Task: estimate the ML-r²SCAN result for Cs2Ag (P4_2/mnm, tetragonal).
Answer: plasma energy ħω_p 1.9 eV